Estimates for ideal, clean interfaces

At the estimated r2SCAN+rVV10 level, tetragonal ZrH₂(112)/spinel ZnCr₂O₄(110) (remark: this method failed a lab check: work of separation) shows a work of separation of 2.4 J/m².

At the estimated r2SCAN+rVV10 level, cubic RbBr(110)/orthorhombic LaYO₃(001) shows a work of separation of 0.5 J/m².